Machine-learning estimates, not calculations

the rhodium (100) (Fm3̄m)/Hf₅Ge₃ (101̄0) (P6₃/mcm) interface was studied in estimated r2SCAN+rVV10, where its work of separation per unit area equals 5.73 J/m².

Within estimated r2SCAN+rVV10, the Ir₃Ge₇ (110) (Im3̄m)/KYS₂ (101̄4) (R3̄m) interface (remark: this method failed a lab check: work of separation) is found to have a work of separation per unit area of 0.84 J/m².

Within estimated r2SCAN+rVV10, the osmium (101̄0) (P6₃/mmc)/bismuth oxytelluride (101) (I4/mmm) interface (remark: this method failed a lab check: work of separation) is found to have a work of separation per unit area of 2.06 J/m².

Within estimated r2SCAN+rVV10, the hafnium carbide (100) (Fm3̄m)/magnesium (0001) (P6₃/mmc) interface is found to have a work of separation per unit area of 1.52 J/m².

Within estimated r2SCAN+rVV10, Pm-3m BaMoO3(100) on Fdd2 Sr3As4(110) (remark: this method failed a lab check: work of separation) is found to have a work of separation per unit area of 1.44 J/m².

Within estimated r2SCAN+rVV10, the tantalum diboride (0001) (P6/mmm)/YbIn (100) (Pm3̄m) interface is found to have a work of separation per unit area of 3.5 J/m².

Within estimated r2SCAN+rVV10, the Ti₂InN (0001) (P6₃/mmc)/titanium hydride (101) (I4/mmm) interface is found to have a work of separation per unit area of 3.95 J/m².

the Ti₅Si₄ (101) (P4₁2₁2)/barium trisulfide (001) (P4̄2₁m) interface was studied in estimated r2SCAN+rVV10 (remark: this method failed a lab check: work of separation), where its work of separation per unit area equals 2.98 J/m².

the Ta₂Ni (211) (I4/mcm)/terbium monotelluride (100) (Fm3̄m) interface was studied in estimated r2SCAN+rVV10, where its work of separation per unit area equals 2.21 J/m².

the tungsten (110) (Im3̄m)/zirconia (100) (Pca2₁) interface was studied in estimated r2SCAN+rVV10 (remark: this method failed a lab check: work of separation), where its work of separation per unit area equals 2.12 J/m².

Within estimated r2SCAN+rVV10, Pm-3m VIr3(111) on Fd-3m LaNi2(111) is found to have a work of separation per unit area of 3.65 J/m².

the Nb₄O₅ (100) (P4₂/nmc)/InGaP₂ (112) (P4̄m2) [zincblende (110)] interface was studied in estimated r2SCAN+rVV10 (remark: this method failed a lab check: work of separation), where its work of separation per unit area equals 2.32 J/m².

the GST (0001) (P3̄m1)/zinc sulfide (101̄0) (P6₃mc) interface was studied in estimated r2SCAN+rVV10, where its work of separation per unit area equals 0.26 J/m².

Within estimated r2SCAN+rVV10, the ditantalum nitride (101̄0) (P3̄1m)/dysprosium chloride (001) (Cmcm) interface (remark: this method failed a lab check: work of separation) is found to have a work of separation per unit area of 1.13 J/m².

the barium peroxide (001) (I4/mmm)/BaSiN₂ (010) (Cmce) interface was studied in estimated r2SCAN+rVV10, where its work of separation per unit area equals 0.57 J/m².

the tin selenide (100) (Pnma)/magnesium chloride (0001) (P3̄m1) interface was studied in estimated r2SCAN+rVV10, where its work of separation per unit area equals 0.22 J/m².

the YNi₂ (100) (Fd3̄m)/nickel diantimonide (010) (Pnnm) interface was studied in estimated r2SCAN+rVV10, where its work of separation per unit area equals 2.81 J/m².

Fm-3m Pd(111) on Pn-3m Ag2O(100) was studied in estimated r2SCAN+rVV10 (remark: this method failed a lab check: work of separation), where its work of separation per unit area equals 2.45 J/m².

Within estimated r2SCAN+rVV10, the chromium monoboride (010) (Cmcm)/indium monoselenide (0001) (R3m) interface (remark: this method failed a lab check: work of separation) is found to have a work of separation per unit area of 1.47 J/m².

the chromium (111) (Im3̄m)/trititanium aluminide (101̄0) (P6₃/mmc) interface was studied in estimated r2SCAN+rVV10, where its work of separation per unit area equals 3.69 J/m².

Within estimated r2SCAN+rVV10, the Nb₃Pt (100) (Pm3̄n)/lanthanum monosulfide (100) (Fm3̄m) interface is found to have a work of separation per unit area of 2.18 J/m².

F-43m CuI(100) on P-4m2 AlInAs2(100) [zincblende (110)] was studied in estimated r2SCAN+rVV10, where its work of separation per unit area equals 0.65 J/m².

Within estimated r2SCAN+rVV10, the SrAg₅ (101̄0) (P6/mmm)/ruthenium aluminide (100) (Pm3̄m) interface is found to have a work of separation per unit area of 2.82 J/m².

Within estimated r2SCAN+rVV10, the IrGe (001) (Pnma)/dicobalt silicide (101) (Pnma) interface is found to have a work of separation per unit area of 3.83 J/m².

the Sc₃InN (100) (Pm3̄m)/lanthanum monoselenide (100) (Fm3̄m) interface was studied in estimated r2SCAN+rVV10, where its work of separation per unit area equals 1.87 J/m².

Within estimated r2SCAN+rVV10, the Ti₂GaC (0001) (P6₃/mmc)/iron platinum (001) (P4/mmm) interface is found to have a work of separation per unit area of 5.13 J/m².

Within estimated r2SCAN+rVV10, the Hf₅Te₄ (110) (I4/m)/magnesium sulfide (100) (Fm3̄m) interface (remark: this method failed a lab check: work of separation) is found to have a work of separation per unit area of 0.77 J/m².

the palladium monogermanide (011) (Pnma)/Hf₃Te₂ (001) (I4/mmm) interface was studied in estimated r2SCAN+rVV10, where its work of separation per unit area equals 0.6 J/m².

Within estimated r2SCAN+rVV10, R-3m KYS2(10-14) on P-3m1 CaI2(0001) is found to have a work of separation per unit area of 0.23 J/m².

the BaPd (010) (Cmcm)/titanium ditelluride (0001) (P3̄m1) interface was studied in estimated r2SCAN+rVV10, where its work of separation per unit area equals 1.07 J/m².

the cobalt monosilicide (111) (P2₁3)/yttrium dihydride (111) (Fm3̄m) interface was studied in estimated r2SCAN+rVV10, where its work of separation per unit area equals 3.33 J/m².

the Ag₃Sn (100) (Pmmn)/CaPdF₆ (011̄2) (R3̄) interface was studied in estimated r2SCAN+rVV10 (remark: this method failed a lab check: work of separation), where its work of separation per unit area equals 1.04 J/m².